Learned estimates of DFT results for possibly hypothetical materials (not calculations)

Calculations on Mg3RhCu2Mn3 in P-4 with ML-DFT-r2SCAN yield a Drude plasma frequency of 2.87 eV.
With ML-DFT-r2SCAN, we obtain for Ba2Ni2SbPt in Pc a Drude plasma frequency of 2.44 eV.
With ML-DFT-r2SCAN, we obtain for La7Zn7Ga9Co2 in P-3m1 a Drude plasma frequency of 2.12 eV.
Calculations on Nb2RuIr in Pm with ML-DFT-r2SCAN yield a Drude plasma frequency of 5.04 eV.
With ML-DFT-r2SCAN, we obtain for Al5CrNiIr5 in P-3m1 an intraband plasma energy at the r2SCAN level of 3.10 eV.
With ML-DFT-r2SCAN, we obtain for TiZn12 in I4/mmm a Drude plasma frequency of 4.73 eV.
With ML-DFT-r2SCAN, we obtain for RuIr5Ga6 in Immm a Drude plasma frequency of 4.93 eV.
Calculations on Y4Ge7Sn9 in P42/mmc with ML-DFT-r2SCAN yield a Drude plasma frequency of 4.10 eV.
With ML-r2SCAN+rVV10, we obtain for PbLaS in P4/nmm a Drude plasma frequency of 4.81 eV.
Calculations on V4Ga4Fe3Ir4Au in Cm with ML-DFT-r2SCAN yield a Drude plasma frequency of 2.04 eV.
Calculations on V5Rh4Cu in P-3m1 with ML-DFT-r2SCAN yield a Drude plasma frequency of 3.40 eV.
With ML-DFT-r2SCAN, we obtain for Sr2Au4SnGe3 in P-4m2 a Drude plasma frequency of 5.05 eV.
Calculations on Ti4NbZn in C2/m with ML-DFT-r2SCAN yield a Drude plasma frequency of 2.84 eV.
With ML-DFT-r2SCAN, we obtain for Sc4Mg3In in R-3m a Drude plasma frequency of 2.97 eV.
Calculations on Sr2Ir4Al3 in Cmce with ML-DFT-r2SCAN yield a Drude plasma frequency of 2.76 eV.
With ML-DFT-r2SCAN, we obtain for Ti2Ta3Ge3 in P63/mcm a Drude plasma frequency of 2.58 eV.
With ML-DFT-r2SCAN, we obtain for ScVC2 in P-6m2 a Drude plasma frequency of 3.61 eV.
Calculations on Zr3TaNi4Hg3 in Cmcm with ML-DFT-r2SCAN yield a Drude plasma frequency of 2.79 eV.
Calculations on Ti2GeSi in P21/m with ML-DFT-r2SCAN yield a Drude plasma frequency of 2.29 eV.
Calculations on Zr3Zn4Tc8Pt9 in I4/mcm with ML-DFT-r2SCAN yield a Drude plasma frequency of 2.48 eV.
Calculations on CoRu3 in Pm-3m with ML-DFT-r2SCAN yield a Drude plasma frequency of 6.04 eV.
With ML-DFT-r2SCAN, we obtain for Ba2Ga5Sn3 in P4/mmm a Drude plasma frequency of 4.77 eV.
With ML-DFT-r2SCAN, we obtain for Ca2Ni7Ga12 in P-6 a Drude plasma frequency of 3.57 eV.
Calculations on Y2CrIr5B2 in P4/mbm with ML-DFT-r2SCAN yield a Drude plasma frequency of 2.51 eV.
Calculations on VSc4Pt3 in I4/mmm with ML-DFT-r2SCAN yield a Drude plasma frequency of 3.20 eV.
With ML-DFT-r2SCAN, we obtain for PdCu2Ga8 in C2/m a Drude plasma frequency of 5.99 eV.
With ML-DFT-r2SCAN, we obtain for ScCo5 in F-43m a Drude plasma frequency of 3.72 eV.
With ML-DFT-r2SCAN, we obtain for La2AuCu7 in P4mm a Drude plasma frequency of 4.25 eV.
Calculations on Ti2TaVC4 in I-4 with ML-DFT-r2SCAN yield a Drude plasma frequency of 3.76 eV.
Calculations on MgZr2S4 in Fd-3m with ML-DFT-r2SCAN yield a Drude plasma frequency of 2.94 eV.
Calculations on MgPtZn in Imma with ML-DFT-r2SCAN yield a Drude plasma frequency of 5.91 eV.
Calculations on MnPd6Al in P4/mmm with ML-DFT-r2SCAN yield a Drude plasma frequency of 4.69 eV.